According to ML-r2SCAN+rVV10, Ba2Te3O8 in C2/c has a hole mass of 7.6 m_e.